Surrogate-model predictions

According to ML-predicted r2SCAN+rVV10, RuAl (100) on a Sn (100) substrate has a work per unit area to separate the interface into two free surfaces of 4.4 J/m2. At the ML-predicted r2SCAN+rVV10 level, P213 PtAl(111) on Cmcm ZrTe5(010) shows a work per unit area to separate the interface into two free surfaces of 1.2 J/m2. At the ML-predicted r2SCAN+rVV10 level, ScGe (001) on a PbSe (110) substrate (remark: this method failed a lab check: work of separation) shows a work per unit area to separate the interface into two free surfaces of 1 J/m2. At the ML-predicted r2SCAN+rVV10 level, Ni3C (01-12) on a Co2Si (001) substrate shows a work per unit area to separate the interface into two free surfaces of 4.2 J/m2. At the ML-predicted r2SCAN+rVV10 level, HfB2 (10-11) on a Ti3SiC2 (10-12) substrate shows a work per unit area to separate the interface into two free surfaces of 4.1 J/m2. At the ML-predicted r2SCAN+rVV10 level, R-3c LaCuO3(01-12) on Im-3m Ta(110) shows a work per unit area to separate the interface into two free surfaces of 7.7 J/m2. At the ML-predicted r2SCAN+rVV10 level, TiIr3 (111) on a LaSb (100) substrate shows a work per unit area to separate the interface into two free surfaces of 2.6 J/m2. According to ML-predicted r2SCAN+rVV10, HgIn (10-14) on a Sb2Te (0001) substrate has a work per unit area to separate the interface into two free surfaces of 0.6 J/m2. According to ML-predicted r2SCAN+rVV10, TmAu (100) on a hexagonal La (0001) substrate has a work per unit area to separate the interface into two free surfaces of 2.6 J/m2. At the ML-predicted r2SCAN+rVV10 level, Cu3VS4 (100) on a Ba4Sb2O (001) substrate shows a work per unit area to separate the interface into two free surfaces of 1.3 J/m2. At the ML-predicted r2SCAN+rVV10 level, ScPt3 (100) on a Sr3SnO (100) substrate shows a work per unit area to separate the interface into two free surfaces of 2.5 J/m2. According to ML-predicted r2SCAN+rVV10, Pd (001) deposited on N-terminated ε-Fe2N-type Ta2N (−12−11) (remark: this method has passed no lab check, and failed one on pairs that react) has a reversible work per unit area to separate the interface into two free surfaces of 4 J/m2. At the ML-predicted r2SCAN+rVV10 level, Th2N2Te (101) on a tetragonal PbTiO3 (100) substrate shows a work per unit area to separate the interface into two free surfaces of 2 J/m2. According to ML-predicted r2SCAN+rVV10, V3B2 (110) on a BaNb4O6 (100) substrate has a work per unit area to separate the interface into two free surfaces of 4.1 J/m2. At the ML-predicted r2SCAN+rVV10 level, IrSi (010) on a TaC (100) substrate shows a work per unit area to separate the interface into two free surfaces of 2.5 J/m2. At the ML-predicted r2SCAN+rVV10 level, NbO (100) on a Fe2O3 (0001) substrate (remark: this method failed a lab check: work of separation) shows a work per unit area to separate the interface into two free surfaces of 2.6 J/m2.